# Approximate values from a learned model for materials that may not exist (not first-principles results)

Co2S3 [Pbcn], Sn on S's site / ML-HSE06 (remark: further charges may be stable) / (0/+) donor level below the conduction band: 0.57 eV
GaZnON [Pca2_1, no. 29], Br incorporated on the O sublattice / ML-r2SCAN with HSE06 band edges (remark: further charges may be stable) / (0/+) donor level below the conduction band: 0.01 eV
ZnCu2GeTe2Se2 [C2, no. 5], Al incorporated on the Zn sublattice / ML-DD-RSH-CAM (remark: further charges may be stable) / (0/+) donor level below the conduction band: 0.02 eV
PdGeS3 [C2/m, no. 12], N incorporated on the Ge sublattice / ML-HSE06 (remark: further charges may be stable) / (0/+) donor level below the conduction band: 1.40 eV
Ca2Ge7O16 [P-4b2, no. 117], La incorporated on the Ca sublattice / ML-HSE06 (remark: further charges may be stable) / (0/+) donor level below the conduction band: 0.14 eV
MgLuCN3 [P-42m, no. 111], N vacancy defect / ML-r2SCAN with HSE06 band edges (remark: further charges may be stable) / (0/+) donor level below the conduction band: 0.63 eV
C9H8O2S [P1, no. 1], Br incorporated on the O sublattice / ML-HSE06 (remark: further charges may be stable) / (0/+) donor level below the conduction band: 2.42 eV
Bi9AlMg18Sb4 [P-1, no. 2], native Al interstitial / ML-DD-RSH-CAM (remark: further charges may be stable) / (0/+) donor level below the conduction band: 0.04 eV
Mg3BN3 (magnesium boronitride) [P6_3/mmc, no. 194], Ga incorporated on the Mg sublattice / ML-HSE06 (remark: further charges may be stable) / (0/+) donor level below the conduction band: 0.07 eV
LuZnF5 [C2/c], interstitial Zn / ML-HSE06 (remark: further charges may be stable) / (0/+) donor level below the conduction band: 2.11 eV
Sr3P4 [Fdd2], S on P's site / ML-HSE06 (remark: further charges may be stable) / (0/+) donor level below the conduction band: 0.92 eV
Rh2MgO4 [Fd-3m, no. 227], Cl incorporated on the O sublattice / ML-r2SCAN with HSE06 band edges (remark: further charges may be stable) / (0/+) donor level below the conduction band: 0.87 eV
Gd2Ti2O7 (gadolinium titanate) [C2/m, no. 12], O vacancy defect / ML-HSE06 (remark: further charges may be stable) / (0/+) donor level below the conduction band: 1.59 eV
GaAs [F-43m], Po on As's site / ML-DD-RSH-CAM (remark: further charges may be stable) / (0/+) donor level below the conduction band: 0.00 eV
DyRbSe2 [R-3m, no. 166], native Se interstitial / ML-HSE06 (remark: further charges may be stable; 4f levels left out) / (0/+) donor level below the conduction band: 2.41 eV
Al2O3 (aluminum(III) oxide) [R-3c, no. 167], Ti incorporated on the Al sublattice / ML-HSE06 (remark: further charges may be stable) / (0/+) donor level below the conduction band: 3.99 eV